Machine-learning estimates, not calculations

| compound | method | work of separation [J/m²] |
|---|---|---|
| rhombohedral As(0001)/trigonal Ti₂O(0001) interface | ML-estimated r2SCAN+rVV10 | 2.67 |